Estimates from a network trained on simulations (not first-principles results):

Task: estimate the ML-r²SCAN result for CrN2 (P-6m2) (at 300 K).
Answer: isotopically pure lattice thermal conductivity 221 W/(m K)

Q: What does ML-r²SCAN give for the (11-1) intermetallic Y5Pt2 surface (C2/c)?
A: The work function is 3.0 eV.